Learned estimates of DFT results for materials that may not exist (not simulated directly).

C12H8CdTi4O2 in P21/c was studied in ML-r2SCAN+rVV10, where its DOS effective mass m*_DOS (holes) equals 5.0 m_0.
Within ML-DFT-r2SCAN, TiTeO₄ in No. 30 is found to have a DOS effective mass m*_DOS (holes) of 1.94 m_0.
Within ML-r2SCAN+U, MgSr3Co4Br12 in Cmc21 is found to have a DOS effective mass m*_DOS (holes) of 7.1 m_0.
Cd(OH)Br in C2/m was studied in ML-DFT-r2SCAN, where its DOS effective mass m*_DOS (holes) equals 3.20 m_0.
Within ML-DFT-r2SCAN, Cu₃TaTe₂S₂ in No. 35 is found to have a DOS effective mass m*_DOS (holes) of 0.82 m_0.
AsSBr in No. 14 was studied in ML-r2SCAN+rVV10, where its DOS effective mass m*_DOS (holes) equals 2.66 m_0.
Li2BeSn3S8 in Cmcm was studied in ML-r2SCAN+rVV10, where its DOS effective mass m*_DOS (holes) equals 3.34 m_0.
Within ML-DFT-r2SCAN, BaBiLiSe₃ (barium bismuth lithium selenide) in No. 11 is found to have a DOS effective mass m*_DOS (holes) of 3.28 m_0.
Within ML-DFT-r2SCAN, K₂TlGa₃F₁₂ (potassium thallium gallium fluoride) in No. 166 is found to have a DOS effective mass m*_DOS (holes) of 16.5 m_0.
Within ML-r2SCAN+rVV10, CaC₈O₄F₄·4H₂O in No. 11 is found to have a DOS effective mass m*_DOS (holes) of 8.2 m_0.
Within ML-DFT-r2SCAN, YbGeF₅ in No. 25 is found to have a DOS effective mass m*_DOS (holes) of 6.2 m_0.
Within ML-r2SCAN+U, Rb₂CuCoF₆ (rubidium copper cobalt fluoride) in No. 65 is found to have a DOS effective mass m*_DOS (holes) of 5.5 m_0.
RuI3O9 in P4/nmm was studied in ML-DFT-r2SCAN, where its DOS effective mass m*_DOS (holes) equals 9.4 m_0.
Within ML-r2SCAN+rVV10, Ag₂MgSiSe₄ in No. 121 is found to have a DOS effective mass m*_DOS (holes) of 2.40 m_0.
Within ML-r2SCAN+U, Mg2ZnMnO4 in I-42m is found to have a DOS effective mass m*_DOS (holes) of 9.1 m_0.
RbNpBr6 in R-3m was studied in ML-r2SCAN+rVV10, where its DOS effective mass m*_DOS (holes) equals 5.2 m_0.
Within ML-DFT-r2SCAN, Ba₄YNpH₄O₁₀ in No. 1 is found to have a DOS effective mass m*_DOS (holes) of 10.5 m_0.
Within ML-r2SCAN+U, Fe₃Ag₃P₂H₂₄N₄F₁₈ in No. 2 is found to have a DOS effective mass m*_DOS (holes) of 8.1 m_0.
C₄H₁₂YO in No. 2 was studied in ML-r2SCAN+rVV10, where its DOS effective mass m*_DOS (holes) equals 8.5 m_0.
Within ML-r2SCAN+U, LiCrV(AsO₄)₂(OH)₂ in No. 1 is found to have a DOS effective mass m*_DOS (holes) of 6.9 m_0.
Within ML-DFT-r2SCAN, ZnScInS₄ (zinc scandium indium sulfide) in No. 74 is found to have a DOS effective mass m*_DOS (holes) of 1.62 m_0.
Within ML-r2SCAN+rVV10, Cs₁₀KRbCl₁₂ (cesium potassium rubidium chloride) in No. 8 is found to have a DOS effective mass m*_DOS (holes) of 9.1 m_0.
Pb₃WO₄I₂ in No. 38 was studied in ML-DFT-r2SCAN, where its DOS effective mass m*_DOS (holes) equals 2.59 m_0.
Within ML-r2SCAN+U+rVV10, Rb₃Pt₂Br₉ (rubidium platinum bromide) in No. 36 is found to have a DOS effective mass m*_DOS (holes) of 6.2 m_0.